According to ML-r2SCAN, Cu4MnSi2S7 (C2) (at 300 K) has a median τ of heat-carrying phonons of 47 ps. At the ML-r²SCAN+U level, Ge2Nb2O7 (Fd-3m) (at 300 K) shows a median τ of heat-carrying phonons of 0.92 ps. At the ML-r²SCAN+U level, Co1 Hf1 O8 P2 (P2$_1$/m, #11) (evaluated at temperature T = 300 K) shows a median τ of heat-carrying phonons of 12.9 ps. According to ML-r²SCAN+rVV10, barium monoselenide (Fm-3m, #225) (evaluated at temperature T = 300 K) has a median τ of heat-carrying phonons of 18.7 ps. According to ML-r2SCAN, Cs3 H16 N4 O16 Rb1 S4 (Pnma, #62) (evaluated at temperature T = 300 K) has a median τ of heat-carrying phonons of 3.78 ps. At the ML-r²SCAN+rVV10 level, ordered In$_{0.875}$Ga$_{0.125}$P (F-43m, #216) (evaluated at temperature T = 300 K) shows a median τ of heat-carrying phonons of 183 ps. At the ML-r2SCAN level, Dy1 Nb1 O6 Sr2 (P2$_1$/c, #14) (evaluated at temperature T = 300 K) shows a median τ of heat-carrying phonons of 6.5 ps. At the ML-r2SCAN level, F24 Fe3 Ga4 Rh1 (R-3, #148) (evaluated at temperature T = 300 K) shows a median τ of heat-carrying phonons of 8.5 ps. According to ML-r2SCAN, Ba1 Mo4 O16 Ra3 (Pnma, #62) (evaluated at temperature T = 300 K) has a median τ of heat-carrying phonons of 4.7 ps. According to ML-r²SCAN+U, technetium(III) oxide (P-1, #2) (evaluated at temperature T = 300 K) has a median τ of heat-carrying phonons of 19.9 ps. At the ML-r2SCAN level, Ca1 N4 Ti1 Zn1 Zr1 (Cm, #8) (evaluated at temperature T = 300 K) shows a median τ of heat-carrying phonons of 7.0 ps. According to ML-r2SCAN, Ba3 Nb2 O18 P4 (P-1, #2) (evaluated at temperature T = 300 K) has a median τ of heat-carrying phonons of 1.98 ps. At the ML-r²SCAN+rVV10 level, Cl4 O1 Rb1 Ta1 (P2$_1$/m, #11) (evaluated at temperature T = 300 K) shows a median τ of heat-carrying phonons of 2.19 ps. At the ML-r2SCAN level, O4 Sc2 Zn1 (P2$_1$/m, #11) (evaluated at temperature T = 300 K) shows a median τ of heat-carrying phonons of 6.9 ps. According to ML-r2SCAN, dimagnesium diphosphate (P4$_2$/ncm, #138) (evaluated at temperature T = 300 K) has a median τ of heat-carrying phonons of 3.98 ps. According to ML-r2SCAN, Ag1 Al1 Ge1 Se4 (I-4, #82) (evaluated at temperature T = 300 K) has a median τ of heat-carrying phonons of 32.2 ps.